Formula, Space group, Case, Method, Remark, (0/-) CTL above the VBM [eV]
rhombohedral ZnIn4As4Se, R3m, phosphorus-on-selenium substitution (P_Se), ML-HSE06 hybrid DFT, further charges may be stable, 0.00
corundum-type Mg4Nb2O9, -, tungsten-on-niobium substitution (W_Nb), ML-HSE06 hybrid DFT, further charges may be stable, 4.55
orthorhombic SrSbO2Cl, Cmcm, vacant oxygen site (Vac_O), ML-r2SCAN with HSE06 band edges, further charges may be stable, 3.56
CaSi(BO3)2, R-3, Li on Ca's site, ML-HSE06 hybrid DFT, further charges may be stable, 0.88
hexagonal La3CuSnSe7, P63, aluminum-on-tin substitution (Al_Sn), ML-r2SCAN+rVV10 with HSE06 band edges, further charges may be stable, 0.17
orthorhombic ZnYON, Pmc21, vacant zinc site (Vac_Zn), ML-DD-RSH-CAM, further charges may be stable, 1.55
orthorhombic Fr2GeP2, Ibam, phosphorus antisite on the francium site (P_Fr), ML-HSE06 hybrid DFT, further charges may be stable, 1.22
Ba2InGaO5, Imma, Mg on Ga's site, ML-r2SCAN with HSE06 band edges, further charges may be stable, 0.39
AlN, Fm-3m, Mg on Al's site, ML-r2SCAN with HSE06 band edges, further charges may be stable, 0.23
tetragonal MgGeAs2, I-42d, titanium-on-magnesium substitution (Ti_Mg), ML-r2SCAN with HSE06 band edges, further charges may be stable, 1.61
orthorhombic Rb2Pd3S4, Fddd, nitrogen-on-sulfur substitution (N_S), ML-HSE06 hybrid DFT, further charges may be stable, 1.36
orthorhombic Na3IO5, Cmcm, iridium-on-oxygen substitution (Ir_O), ML-DD-RSH-CAM, further charges may be stable, 5.24